Output of a DFT surrogate for materials that may not exist (not calculations)

crystal, symmetry, functional, largest phonon band gap [cm⁻¹]
F4O5P2Zr, "P2_1/m, no. 11", ML-r2SCAN+rVV10, 192